Estimates from a network trained on simulations.

Calculations on Al$_7$VFe$_7$Si$_{11}$ (space group No. 42) with ML-r²SCAN (remark: without LO-TO splitting) yield a highest zone-center phonon of 515 cm⁻¹.
With ML-r²SCAN+rVV10, we obtain for Sr$_2$Bi$_2$S$_5$ (space group No. 42) (remark: without LO-TO splitting) a highest zone-center phonon of 282 cm⁻¹.